Sc3GeB (space group Pm-3m), (100) surface / ML-r²SCAN / specific surface energy: 1.31 J m⁻²
rubidium hydrogen sulfide (space group P21/m), (1 0 0) surface / ML-r²SCAN / specific surface energy: 0.12 J m⁻²
Mg3Hg2Ge5P10 (space group P-1), (011) surface / ML-r²SCAN / specific surface energy: 0.73 J m⁻²
Y5Ru4Sn (space group P4/mmm), (001) surface / ML-r²SCAN / specific surface energy: 1.09 J m⁻²
RaSrMgWO6 (space group F-43m), (1 1 0) surface / ML-PBEsol / specific surface energy: 1.11 J m⁻²
ZrMgAlGe (space group I-4m2), (0 0 1) surface / ML-r²SCAN / specific surface energy: 1.09 J m⁻²
Sr3Ni4Ga4 (space group I-43m), (1 1 0) surface / ML-r²SCAN / specific surface energy: 1.06 J m⁻²
La2Zn10Fe3W (space group Immm), (1 1 0) surface / ML-r²SCAN / specific surface energy: 1.29 J m⁻²
Ni2MgTeO6 (space group P21/c), (1 1 -3) surface / ML-r²SCAN / specific surface energy: 1.33 J m⁻²
Be2TiO4 (space group C2/c), (0 0 1) surface / ML-r²SCAN / specific surface energy: 1.15 J m⁻²
Rh2AgGe (space group P21), (0 0 1) surface / ML-r²SCAN / specific surface energy: 1.44 J m⁻²
CsBaHfSbO6 (space group P21/m), (1 0 0) surface / ML-r²SCAN / specific surface energy: 0.64 J m⁻²
Fe3Rh2Ge (space group C2/m), (1 1 2) surface / ML-r²SCAN+rVV10 / specific surface energy: 2.15 J m⁻²
FrCu3S2 (space group C2/m), (1 1 1) surface / ML-r²SCAN+rVV10 / specific surface energy: 0.46 J m⁻²
ScVOSe2 (space group C2/m), (001) surface / ML-r²SCAN / specific surface energy: 0.41 J m⁻²
MnGe2Se4 (space group P21/m), (0 0 1) surface / ML-r²SCAN+rVV10 / specific surface energy: 0.18 J m⁻²